Estimates from a network trained on simulations for possibly hypothetical materials (not simulated directly)

| formula | symmetry | system | theory | remark | formation energy with Fermi level in mid gap [eV] |
|---|---|---|---|---|---|
| Rb$_{2}$TiO$_{3}$ | Cmcm | point defect Rb$_{i}$, in the growth that favours it most | ML-r2SCAN with HSE06 band edges | further charges may be stable | 1.34 |